Machine-learning estimates, not calculations

We ran ML-predicted HSE06 on a complex of Be in place of one Hf atom and a Sr_Hf substitution in m-HfO2 (remark: shallow levels aren't counted) and found that its position of the +1/0 level above the VBM is 0.54 eV.

We ran ML-predicted HSE06 on the P_S-P_Zn complex in sphalerite (ZnS) (remark: shallow levels aren't counted) and found that its transition level above valence band (+2/0) is 0.31 eV.

When the first-neighbour pair formed by the Lu-on-Ga substitution and the As_N substitutional defect in wurtzite GaN is calculated with surrogate HSE06 (remark: shallow levels aren't counted), the ε(+2/+1) above the valence band maximum is 0.11 eV.

We ran surrogate HSE06 on a complex of P at a site normally held by O and substitutional Cl on the O site at nearest-neighbour separation in α-Al2O3 (remark: shallow levels aren't counted) and found that its transition level above valence band (+6/+5) is 0.35 eV.

When interstitial lanthanum beside a S_O substitution in hexagonal La2O3 is calculated with estimated HSE06 (remark: shallow levels aren't counted), the +5/+3 ionization level above the VBM is 1.66 eV.

We ran surrogate HSE06 on P substituting for O next to a V_O vacancy in wurtzite ZnO (P63mc) (remark: shallow levels aren't counted) and found that its transition level above valence band (+1/-1) is 2.1 eV.

When a nearest-neighbor pair of a Mn_Zn substitution and beryllium replacing a gallium atom in crystalline InGaZnO4, with Ga and Zn ordered in rows is calculated with ML-HSE06 (remark: shallow levels aren't counted), the +2/+1 level, VBM-referenced is 0.48 eV.

When C at an O site next to an extra, interstitial Cu atom in bixbyite Sc2O3 is calculated with estimated HSE06 (remark: shallow levels aren't counted), the +5/+3 thermodynamic level (from VBM) is 2.47 eV.

We ran surrogate HSE06 on B at a Si site paired with an extra, interstitial N atom in 4H-SiC (remark: shallow levels aren't counted) and found that its thermodynamic charge transition level (-1/-2) from the valence band is 2.83 eV.

When the Ag_Si-C_i pair in diamond cubic Si (Fd-3m) is calculated with ML-estimated HSE06 (remark: shallow levels aren't counted), the ε(0/-1) above the valence band maximum is 0.63 eV.

When Li replacing a Ga atom next to Y substituting for Ga in β-Ga2O3 is calculated with ML-predicted HSE06 (remark: shallow levels aren't counted), the E(+1/0) − E_VBM is 1 eV.

When Na at a site normally held by Be next to a single Cl interstitial in bromellite (BeO) is calculated with surrogate HSE06 (remark: shallow levels aren't counted), the position of the 0/-1 level above the VBM is 5.8 eV.